Surrogate-model predictions

hexagonal Na₃P(0001)/trigonal BaMg₂Sb₂(0001) by surrogate r2SCAN+rVV10 -> work of interfacial separation 1.3 J/m²
CrB-type NiB(010)/rhombohedral TlSbTe₂(101̄4) by surrogate r2SCAN+rVV10 (remark: this method failed a lab check: work of separation) -> work of interfacial separation 1.1 J/m²
face-centered cubic Ag(110)/hexagonal TiB₂(101̄2) by surrogate r2SCAN+rVV10 -> work of interfacial separation 2.5 J/m²
TiSi₂(010) (Cmcm)/orthorhombic Sr₂SnS₄(100) by surrogate r2SCAN+rVV10 (remark: this method failed a lab check: work of separation) -> work of interfacial separation 1.5 J/m²
antiperovskite Ti₃InN(100)/tetragonal Ti₄O₅(001) by surrogate r2SCAN+rVV10 -> work of interfacial separation 3 J/m²
Be(0001) on LaOBr(001) (matlockite structure) by surrogate r2SCAN+rVV10 (remark: this method failed a lab check: a work of adhesion's change between two substrates) -> work of separation (WoS) 0.2 J/m²
WC-type MoP(0001)/cubic YZn(111) by surrogate r2SCAN+rVV10 -> work of interfacial separation 3.6 J/m²
cubic FeRh(100)/C15 PrMg₂(100) by surrogate r2SCAN+rVV10 -> work of interfacial separation 3.1 J/m²